Rough figures, taken from calculations and perturbed at random

| formula | symmetry | system | method | remark | result |
|---|---|---|---|---|---|
| HfZrO4 | Pc | N on O's site next to Y on Zr's site, an ordered alloy | approximate HSE06 | the host may rearrange around N_O–Y_Zr(+6); N_O–Y_Zr(+6) may not be converged; the host may rearrange around N_O(+5); N_O(+5) may not be converged; the host may rearrange around Y_Zr(+1) | binding energy for N_O(+5) + Y_Zr(+1) → N_O–Y_Zr(+6) 0.97 eV |
| 4H-SiC | P63mc | As substituting for Si next to a C atom at an interstitial site | approximate HSE06 | - | binding energy, neutral complex from neutral partners 2 eV |
| rutile TiO2 | P42/mnm | Nb_Ti-V_O complex | approximate HSE06 | sensitive to the host's soft mode; Nb_Ti–v_O(+3) may not be converged | fixed-charge binding energy (q = +3) -0.59 eV |
| cubic BN | - | Mg occupying one B site immediately neighbouring O at a site normally held by N | approximate HSE06 | - | binding energy (positive if they attract) (Fermi level at the valence band's top) 1.04 eV |
| θ-Al2O3 | - | empty Al lattice site with the V_O defect as its nearest neighbour | approximate HSE06 | - | binding energy in the neutral charge state 7.2 eV |
| monoclinic ZrO2 | - | Ge on Zr's site next to Hf on Zr's site | approximate HSE06 | - | neutral complex dissociation energy 0.15 eV |
| wurtzite GaN | - | one F atom in an interstitial position paired with Li occupying one Ga site at nearest-neighbour distance | approximate HSE06 | Li_Ga–F_i can rearrange into a lower defect; F_i can rearrange into a lower defect | fixed-charge binding energy for Li_Ga(-1) + F_i(-1) → Li_Ga–F_i(-2) 0.84 eV |
| monoclinic HfO2 | - | one O atom in an interstitial position and an extra O atom between lattice sites side by side | approximate HSE06 | O_i–O_i(-4) may not be converged | complex binding energy with E_F at the conduction band's bottom -0.38 eV |
| diamond cubic Si | Fd-3m | extra H atom between lattice sites and the Sn_Si substitutional defect on neighbouring sites | approximate HSE06 | - | reaction energy gain for Sn_Si(0) + H_i(+1) → Sn_Si–H_i(+1) -0.01 eV |
| rock-salt MgO | - | Li_Mg-V_Mg complex | approximate HSE06 | the host may rearrange around Li_Mg–v_Mg(+1) | fixed-charge binding energy for Li_Mg(0) + v_Mg(+1) → Li_Mg–v_Mg(+1) 1.17 eV |